Estimates for ideal, clean interfaces

compound & theory & remark & work of separation [J/m²] \\
\hline
Bi(0001)/ThO$_2$(110) (fluorite structure) & ML-estimated r2SCAN+rVV10 & this method failed a lab check: a work of adhesion's change between two substrates & 0.52 \\
I-4 Cu2ZnSnS4(001) on I41/a SrMoO4(001) & ML-estimated r2SCAN+rVV10 & - & 0.86 \\
film of Pnma TlAgTe(100) on P2/c InNbO$_4$(010) & ML-estimated r2SCAN+rVV10 & - & 0.46 \\
film of P6$_3$/mmc NiAs(10$\bar{1}$1) on Fd$\bar{3}$m C(100) & ML-estimated r2SCAN+rVV10 & this method failed a lab check: work of separation & 3.61 \\
Ru(0001)/LiCl(001) (rock salt structure) & ML-estimated r2SCAN+rVV10 & this method failed a lab check: a work of adhesion's change between two substrates & 0.53 \\
film of Fd$\bar{3}$m ScNi$_2$(111) on P3$_1$21 Se(10$\bar{1}$0) & ML-estimated r2SCAN+rVV10 & this method failed a lab check: work of separation & 4.15 \\
Cu(001)/Mo-ended Mo$_2$B(001) (CuAl2 structure) & ML-estimated r2SCAN+rVV10 & this method has passed no lab check, and failed one on pairs that react & 3.95 \\
film of Fm$\bar{3}$m Au(110) on P6$_3$/mmc Be(0001) & ML-estimated r2SCAN+rVV10 & - & 2.72 \\
film of P6/mmm VB$_2$(10$\bar{1}$2) on Pm$\bar{3}$m TiRe(110) & ML-estimated r2SCAN+rVV10 & - & 5.01 \\
film of Cmcm ZrGe$_2$(001) on P6$_3$/mmc NiSb(10$\bar{1}$0) & ML-estimated r2SCAN+rVV10 & - & 1.35 \\
film of P6/mmm ThIr$_5$(0001) on I4/mcm RbN$_3$(001) & ML-estimated r2SCAN+rVV10 & this method failed a lab check: work of separation & 0.97 \\
film of P6$_3$/mmc SrIn$_2$P$_2$(0001) on R3m MoS$_2$(0001) & ML-estimated r2SCAN+rVV10 & - & 0.58 \\
film of C2/m NbAs$_2$(20$\bar{1}$) on Fm$\bar{3}$m Al(111) & ML-estimated r2SCAN+rVV10 & - & 1.83 \\
Fm-3m Au(111) on I-42d ZnSnSb2(110) & ML-estimated r2SCAN+rVV10 & this method failed a lab check: work of separation & 1.45 \\
film of Pm$\bar{3}$m NbO(100) on F$\bar{4}$3m InAs(100) & ML-estimated r2SCAN+rVV10 & this method failed a lab check: work of separation & 3.06 \\
film of P2/c YTaO$_4$(010) on P4mm PbTiO$_3$(100) & ML-estimated r2SCAN+rVV10 & - & 1.14 \\